Estimates, from a fitted model

For each compound: ML-estimated average atomic volume [Å³ per atom]; ML-estimated melting point [K]
Eu2Ge2S5: 23.8 1297
PSnIr: 17.79 1540
NiMoW2: 14.49 2125
Ir0.5Sn0.5O2: 11.35 1736
Ti9Mo4Cl3 (P6_3/mmc): 16.91 1684
EuScRbS3: 25.2 1662
PbMo0.26W0.74O4: 14.91 1311
Ge0.98Zr0.02O2: 11.73 1441